Machine-learning estimates.

With ML-DFT-r2SCAN, we obtain for Ca2UN5 (Pnma) a distance to the next valence band of its spin of 0.004 eV.

With ML-r2SCAN+U, we obtain for AgBiCo₂F₈ (Amm2, orthorhombic) a distance to the next valence band of its spin of 0.083 eV.

With ML-r2SCAN+U+rVV10, we obtain for PaVI₆ (P3̄1m, trigonal) a distance to the next valence band of its spin of 0.285 eV.

Calculations on Li₈V₂Co₃Ru₂O₁₇ (P2₁/m, monoclinic) with ML-r2SCAN+U yield a distance to the next valence band of its spin of 0.034 eV.